Surrogate-model predictions

Crystal	Functional	Remark	Work of separation [J/m²]
Al(001) on YSi(111) (CrB structure)	surrogate r2SCAN+rVV10	this method has passed no lab check, and failed one on pairs that react	1.89
cubic CoGa(111)/monoclinic MnPS$_{3}$(001) stack	surrogate r2SCAN+rVV10	this method failed a lab check: work of separation	1.43
hexagonal La(0001)/rhombohedral HgIn(11-20) stack	surrogate r2SCAN+rVV10	-	2.15
cubic TmAu(100)/D022 NbGa$_{3}$(001) stack	surrogate r2SCAN+rVV10	-	2.97